These calculated values have been blurred a little, so none is exact

| Crystal | System | Theory | Remark | Result |
|---|---|---|---|---|
| α-quartz SiO2 | Cu_i-S_O | approximate DFT-HSE06 | - | binding energy (neutral pair from neutral constituents, positive if bound) 0.54 eV |
| antiferrodistortive SrTiO3 | Na_Sr-Na_Sr | approximate DFT-HSE06 | sensitive to the host's soft mode; the perfect host can distort, which the reference lacks | binding energy (Fermi energy at mid-gap, positive if bound) -0.13 eV |